Estimates, from a fitted model

Each compound, then its ML-estimated Debye temperature [K]
Al-Mn-Sn compound Al(MnSn)6: 317
Cd4CoGa2: 228
YV6Fe9: 437
Co1.25Ge0.92O0.08: 404
Dy-Mg-Au compound Dy4MgAu: 187
YbIrGa: 208
manganese bismuth oxide Mn0.998Bi0.002O2: 697
LaAgO2: 250
La-Rh compound LaRh6: 329
Pt0.95Ir0.05Te2: 202
Co2InW (Fm-3m): 307
GdSnPd2: 203
PrOBiS2: 225
S5Si3: 254
Te3Se3O2: 175
SrSn3Ir: 200
DyOs2Ge2: 266
Gd2SiPt3: 247
Y0.4Ga1.6O3: 500
barium gallium oxide BaGa2O4: 356
Ta2Mo3.6Si0.4 (P63/mmc): 365
Ca2CuTe0.5W0.5O6: 458
barium iridium oxide Ba4IrO6: 277
La-Al-Ni compound LaAl0.2Ni4.8: 371